A fitted model's guesses for real and hypothetical materials (not first-principles results).

ML-HSE06 gives Li₂BeSnS₄ (I4̄, tetragonal) an optical permittivity ε_opt of 4.59.
ML-r2SCAN gives potassium fluoride (KF) (R3m, rhombohedral) an ε∞ (r2SCAN) of 1.93.
ML-HSE06 predicts that potassium erbium bis(sulfate) (KEr(SO₄)₂) (P2₁/m, monoclinic) has an optical permittivity ε_opt of 2.48.
ML-HSEsol gives ordered Mg₀.₅Cd₀.₅Te₀.₅Se₀.₀₆₂₅S₀.₄₃₇₅ (I4̄2m, tetragonal) an optical permittivity ε_opt of 5.39.
ML-HSE06 predicts that Ba₂Al₃BS₈ (Pm, monoclinic) has an optical permittivity ε_opt of 4.30.
ML-HSEsol predicts that Ba₂MgO₂I₂ (C2/m, monoclinic) has an optical permittivity ε_opt of 3.78.
ML-HSE06 predicts that Mg₃Ti₂O₇ (Cmc2₁, orthorhombic) has an optical permittivity ε_opt of 4.38.
ML-r2SCAN gives CsSr(N3)3 (C2/c) an ε∞ (r2SCAN) of 2.77.
ML-r2SCAN gives MnAl₂Se₂S₂ (P1̄, triclinic) an ε∞ (r2SCAN) of 4.99.
ML-r2SCAN gives Rb₃GaO₃ (P6₃/m, hexagonal) an ε∞ (r2SCAN) of 2.78.
ML-r2SCAN predicts that Ca₃CdTe₄ (Cmmm, orthorhombic) has an ε∞ (r2SCAN) of 6.92.
ML-HSE06 predicts that Sr₂CaMg₆As₅P (Pm, monoclinic) has an optical permittivity ε_opt of 7.60.
ML-PBE0 predicts that SrZnCo₂O₅ (C2, monoclinic) has an optical permittivity ε_opt of 4.26.
ML-r2SCAN predicts that Li₄CuAl₃O₈ (R3̄m, rhombohedral) has an optical permittivity ε_opt of 4.23.
ML-r2SCAN gives RbLiCdTe2 (I-4m2) an ε∞ (r2SCAN) of 5.41.
ML-HSE06 predicts that SrCaFe4O8 (P-31m) has an optical permittivity ε_opt of 3.85.
ML-r2SCAN predicts that Ca₂LaInO₆ (R3̄, rhombohedral) has an optical permittivity ε_opt of 4.01.
ML-HSE06 gives NaGeSbO5 (C2/c) an optical permittivity ε_opt of 3.12.
ML-r2SCAN gives Zn₂Al₂O₅ (Pmc2₁, orthorhombic) an optical permittivity ε_opt of 3.33.
ML-r2SCAN predicts that gamma-ammonium silicofluoride has an ε∞ (r2SCAN) of 1.99.
ML-r2SCAN gives Rb₂HgH₄ (Fddd, orthorhombic) an optical permittivity ε_opt of 2.95.
ML-r2SCAN gives Cu₂GaTlSe₂S₂ (C2, monoclinic) an ε∞ (r2SCAN) of 12.2.
ML-r2SCAN predicts that Ca₆GaN₅ (P6₃/mcm, hexagonal) has an optical permittivity ε_opt of 5.15.
ML-r2SCAN predicts that AgHfON (P4/mmm) has an ε∞ (r2SCAN) of 7.74.
ML-r2SCAN gives Y3Ga2Ni2B2O12 (Pnma) an ε∞ (r2SCAN) of 4.53.
ML-HSE06 gives Ca2Cu2ZrS5 (C2/m) an optical permittivity ε_opt of 6.99.
ML-r2SCAN gives LaTaIn₂O₇ (Cm, monoclinic) an ε∞ (r2SCAN) of 4.54.
ML-HSE06 gives U₂PaAg₄Pd₂O₁₂ (Pmma, orthorhombic) an optical permittivity ε_opt of 5.45.
ML-HSE06 gives GdZn₂O₂(TaO₄) (R3m, rhombohedral) an optical permittivity ε_opt of 4.00.
ML-r2SCAN+U and HSE06 gives NiTa2O6 (Pbcn) an optical permittivity ε_opt of 4.72.
ML-HSE06 predicts that CsCrH2F6 (C2/c) has an optical permittivity ε_opt of 2.05.
ML-HSE06 gives BaWO₃F₂ (P2₁, monoclinic) an optical permittivity ε_opt of 3.02.